Machine-learning estimates, not calculations

ZnSe, interstitial S, q = +2, zinc-blende / ML-r2SCAN / rate-limiting migration barrier: 0.84 eV
monoclinic ZrO2, Zn interstitial [0] / ML-r2SCAN / migration enthalpy: 2.2 eV
SiC (space group P63mc), Ta in interstitial configuration in charge state +5, 4H / ML-predicted HSE06 / long-range migration barrier: 2.29 eV
InP (space group F-43m), interstitial I atoms in charge state +1, zinc-blende / ML-HSE06 / migration barrier: 1.13 eV
LaAlO3 (space group R-3c), migration of interstitial Ca, rhombohedral, charge +2 / estimated HSE06 / kinetic barrier to long-range diffusion: 1.3 eV
fluorite CaF2, diffusing La interstitials [+3] / surrogate r2SCAN / rate-limiting migration barrier: 2.86 eV
garnet Y3Al5O12, interstitial S atoms in the -2 charge state / surrogate r2SCAN / migration enthalpy: 1.15 eV
Si, interstitial Co with charge +3, diamond-cubic / estimated HSE06 / diffusion barrier: 1.02 eV
SiGe, interstitial Pd, q = +1, ordered zinc-blende / ML-predicted r2SCAN / migration energy: 0.3 eV
GeO2, S interstitial, q = -2, α-quartz / surrogate r2SCAN / migration energy: 0.53 eV
SnO, H_int with charge -1, tetragonal / ML-predicted r2SCAN / hopping barrier for long-range diffusion: 0.61 eV
HfO2 (space group Pca21), Ru migration by the interstitial mechanism, polar orthorhombic, charge +2 / ML-predicted r2SCAN / migration barrier: 2.86 eV
LiTaO3 (space group R3c), Pd on interstitial sites in the 0 charge state, rhombohedral / surrogate HSE06 / rate-limiting migration barrier: 0.75 eV
GaP, Be_Ga-V_Ga pair [-4], zinc-blende / ML-predicted r2SCAN / energy barrier for diffusion (excluding formation): 2.07 eV
Ge (space group Fd-3m), C migration by the interstitial mechanism, diamond-cubic, charge -2 / ML-estimated r2SCAN / long-range migration barrier: 0.64 eV
wurtzite AlN, diffusing Hf interstitials [0] / ML-estimated r2SCAN / activation energy for migration: 2.01 eV